Machine-learning estimates, not calculations

| Crystal | Symmetry | System | Method | Result |
|---|---|---|---|---|
| rutile TiO2 | - | complex of F replacing an O atom and Ta replacing a Ti atom | ML-HSE06 | binding energy (positive if they attract) (F_O(0) + Ta_Ti(0) → F_O–Ta_Ti(0)) -0.04 eV |
| monoclinic ZrO2 | - | S occupying one O site as a nearest neighbour of Cd on the Zr sublattice | ML-HSE06 | binding energy at E_F = the conduction band's bottom 0.71 eV |
| zinc-blende BAs | - | N_As-H_i pair | estimated HSE06 | association energy for N_As(0) + H_i(-1) → N_As–H_i(-1) 1.64 eV |
| 2H-MoS2 | P63/mmc | nearest-neighbor pair of substitutional Na on the Mo sublattice and C at a S site | surrogate HSE06 | binding energy of the 0 complex 1.91 eV |
| wurtzite AlN | P6₃mc | complex formed by an interstitial vanadium atom and a S-on-N substitution | ML-estimated HSE06 hybrid DFT | binding energy (positive if they attract) (S_N(+1) + vanadium_i(+1) → S_N–vanadium_i(+2)) -0.44 eV |
| α-quartz SiO2 | P3221 | As_O-P_Si pair | ML-predicted HSE06 | pair binding energy at total charge +1 0.79 eV |
| HfZrO4 | Pc | interstitial Li atom immediately neighbouring the S_O substitutional defect, an ordered alloy | ML-estimated HSE06 | charge-neutral pair binding energy 0.21 eV |
| diamond | - | 1NN complex of a single P atom replacing C with an extra Cr atom between lattice sites | estimated HSE06 | binding energy (positive if they attract) (Fermi level at mid-gap) -0.43 eV |
| β-Si3N4 | P63/m | Na in place of one Si atom paired with a missing Si atom | surrogate HSE06 | neutral complex dissociation energy 3.13 eV |
| θ-Al2O3 | - | nearest-neighbour configuration of F on the O sublattice and one B atom in place of a host Al atom | ML-estimated HSE06 | energy gain upon B_Al(0) + F_O(+1) → B_Al–F_O(+1) 0.55 eV |
| bixbyite In2O3 | - | nearest-neighbor pair of oxygen replacing an indium atom and substitutional barium on the indium sublattice | ML-predicted HSE06 | energy released by the reaction Ba_In(-1) + O_In(+1) → Ba_In–O_In(0) 1.56 eV |
| 3C-SiC | - | O substituting for C next to the Bi_Si substitutional defect | estimated HSE06 | charge-conserving binding energy for Bi_Si(+1) + O_C(+1) → Bi_Si–O_C(+2) 0.23 eV |